Estimates from a network trained on simulations (not first-principles results).

Compound & Symmetry & Method & Result \\
\hline
Mo$_{2}$Ni$_{3}$Pt$_{6}$Rh$_{2}$Sn$_{5}$ & C2/m, no. 12 & ML-DFT (r2SCAN) & ħω_p 2.59 eV \\
Mn$_{3}$Pd$_{12}$Sc & P4/mmm, no. 123 & ML-DFT (r2SCAN) & ħω_p 4.19 eV \\
Ba4Ir2Mg9 & P-3m1 & ML-DFT (r2SCAN) & ħω_p 2.49 eV \\
MnCoCuZn & I-4m2 & ML-DFT (r2SCAN) & ħω_p 5.23 eV \\
Pd$_{4}$SmTi$_{3}$ & P4/mmm, no. 123 & ML-r2SCAN, from the Fermi surface & ⟨ω$_{p}$⟩ 3.55 eV \\
CdPa2F11 & Ibam & ML-DFT (r2SCAN) & ħω_p 0.47 eV \\
InTlZr$_{2}$ & Fm$\bar{3}$m, no. 225 & ML-DFT (r2SCAN) & ħω_p 4.49 eV \\
CCaPt & P$\bar{1}$, no. 2 & ML-DFT (r2SCAN) & ħω_p 3.82 eV \\
Sr3Zr3Zn3Ir7Ru3 & Cmcm & ML-DFT (r2SCAN) & ħω_p 2.44 eV \\
Sc2NiRh2 & Immm & ML-DFT (r2SCAN) & ħω_p 3.63 eV \\
CaTmSi2 & Pmc21 & ML-DFT (r2SCAN) & ħω_p 3.05 eV \\
AuIn$_{2}$Te & Pmn2$_{1}$, no. 31 & ML-DFT (r2SCAN) & ħω_p 3.89 eV \\
MgNiPt$_{2}$ & Cmmm, no. 65 & ML-DFT (r2SCAN) & ħω_p 6.14 eV \\
Ag4ZnAl3 & I4/mmm & ML-DFT (r2SCAN) & ħω_p 7.57 eV \\
Al$_{2}$Ni$_{8}$Sb & C2/m, no. 12 & ML-r2SCAN+rVV10, from the Fermi surface & ⟨ω$_{p}$⟩ 4.07 eV \\
LaPd$_{6}$Sn & P4/mmm, no. 123 & ML-DFT (r2SCAN) & ħω_p 3.51 eV \\